Learned estimates of DFT results for possibly hypothetical materials (not calculations):

We ran ML-r2SCAN+rVV10 on Zn(0001) bonded to SnO2(100) (remark: this method failed a lab check) and found that its ideal work of separation is 0.7 J/m².

When Au(111) bonded to SrF2(111) is calculated with ML-r2SCAN+rVV10 (remark: this method failed a lab check), the ideal work of separation is 0.4 J/m².

We ran ML-r2SCAN+rVV10 on Sr(001) bonded to Mo-terminated Mo2B(001) (remark: this method failed a lab check) and found that its ideal work of separation is 1.9 J/m².

We ran ML-r2SCAN+rVV10 on Nb(110) bonded to layered boron nitride-structured BN(0001) (remark: this method failed a lab check) and found that its ideal work of separation is 0.7 J/m².

We ran ML-r2SCAN+rVV10 on Cu(111) on BaF2(110) (fluorite structure) (remark: this method failed a lab check) and found that its ideal work of separation is 0.4 J/m².

We ran ML-r2SCAN+rVV10 on Os(0001) bonded to B-terminated TaB2(0001) (remark: this method failed a lab check) and found that its ideal work of separation is 4.4 J/m².

We ran ML-r2SCAN+rVV10 on Au(111) bonded to La-terminated La2SiO5(010) (remark: this method failed a lab check) and found that its ideal work of separation is 0.7 J/m².

When Al3Sc(111) bonded to ZrC(110) is calculated with ML-r2SCAN+rVV10 (remark: this method failed a lab check), the ideal work of separation is 3.7 J/m².